Machine-learning estimates, not calculations

surrogate HSE06 gives a defect pair of a Sb atom occupying a Ga lattice site and a Sn atom occupying a Ga lattice site in cubic AsGa (remark: shallow levels aren't counted) a transition level ε(3+/2+) measured from the VBM of 1.17 eV.

surrogate HSE06 predicts that F on Ca's site next to Nb on Ca's site in CaF2 (Fm-3m) has an E_bind for F_Ca³⁻ + Nb_Ca⁰ → (F_Ca–Nb_Ca)³⁻ (positive = bound) of 1.91 eV.

ML-HSE06 gives interstitial Bi diffusion in BN (P63/mmc) (hexagonal, +3 charge state) a migration barrier of 0.79 eV.

ML-estimated HSE06 predicts that a defect pair of interstitial Be and interstitial N in wurtzite GaN (P63mc) (remark: shallow levels aren't counted) has a transition level ε(2+/+) measured from the VBM of 0.95 eV.